Surrogate-model predictions for materials that may not exist (not calculations)

We ran an ML model of the study of a defect (r2SCAN, against HSE06's band edges) on P on S's site in CdGa2S4 (space group I-4) (remark: further charges may be stable) and found that its defect formation energy at mid-gap under the most favorable growth conditions is 1.3 eV.
We ran ML-r2SCAN+rVV10 on KNa2AcBi2Se6 (space group C2/m) (remark: without LO-TO splitting) and found that its top zone-centre optical mode is 185 cm^-1.